Estimates, from a fitted model

For each compound: ML-estimated thermal conductivity [W/(m K)]; ML-estimated melting point [K]; ML-estimated formation enthalpy [eV/atom]; ML-estimated rigidity [gigapascals]
Sm6Ti7MnO24 1.99 1905 -3.52 86
NdSbSe₂O (P4/nmm, No. 129) 1.52 1328 -1.73 28.0
Mg₅Sn₄Se 8.1 960 -0.40 19.0
CuCo₀.₂₈Sn₁.₇₂S₄ (Fd-3m, No. 227) 1.25 1079 -0.51 29.3
TbTmO₃ 2.48 2478 -3.89 77
ZnO₀.₉₉S₀.₀₁ 30.1 2150 -1.82 44.5
CoCrO₂ 10.1 2138 -1.76 75
Nd3AlNiS7 1.25 1684 -1.86 32.4